- Zr₄MgN₅ [R3̄m], (101̄4) surface: ML-r²SCAN E_vac − E_F 2.23 eV
- SeCoPt₂ [P4/mmm], (212) surface: ML-r²SCAN E_vac − E_F 4.94 eV